Estimates for ideal, clean interfaces

* tetragonal GeO2(100)/LiB3O5(100): ML-estimated r2SCAN+rVV10 work of separation per unit area 1 J m⁻²
* NbTe2(20-1)/Al2TiO5(010): ML-estimated r2SCAN+rVV10 (remark: this method failed a lab check: work of separation) work of separation per unit area 0.4 J m⁻²
* Zr(10-10)/PdGe(101): ML-estimated r2SCAN+rVV10 work of separation per unit area 3.6 J m⁻²
* Rh(111)/RbCl(100): ML-estimated r2SCAN+rVV10 (remark: this method failed a lab check: work of separation) work of separation per unit area 0.5 J m⁻²
* La(111) on top of WSi-terminated W5Si3-type W5Si3(110): ML-estimated r2SCAN+rVV10 (remark: this method has passed no lab check, and failed one on pairs that react) interface separation energy 3 J m⁻²
* ZrOS(110)/AlInAs2(112) [zincblende (110)]: ML-estimated r2SCAN+rVV10 work of separation per unit area 1.4 J m⁻²
* Gd2BiO2(001)/Al(110): ML-estimated r2SCAN+rVV10 work of separation per unit area 2 J m⁻²
* VTc(100)/Ag(100): ML-estimated r2SCAN+rVV10 work of separation per unit area 3.6 J m⁻²
* PdSi(101)/Mo2N(001): ML-estimated r2SCAN+rVV10 work of separation per unit area 2.6 J m⁻²
* WB2(0001)/Au(111): ML-estimated r2SCAN+rVV10 work of separation per unit area 4.2 J m⁻²
* TiGe2(111)/HoTl(110): ML-estimated r2SCAN+rVV10 work of separation per unit area 2 J m⁻²
* Ir2Si(010)/Na2S(110): ML-estimated r2SCAN+rVV10 (remark: this method failed a lab check: work of separation) work of separation per unit area 1 J m⁻²
* Fm-3m ScS(100) on Pm-3m CuAu3(100): ML-estimated r2SCAN+rVV10 work of separation per unit area 1.8 J m⁻²
* Pm-3m CsPbCl3(100) on Fm-3m SrSe(100): ML-estimated r2SCAN+rVV10 work of separation per unit area 0.5 J m⁻²
* Lu(0001)/TiSi(110): ML-estimated r2SCAN+rVV10 work of separation per unit area 2.9 J m⁻²
* Rb2O(111)/AgLaOS(102): ML-estimated r2SCAN+rVV10 work of separation per unit area 0.5 J m⁻²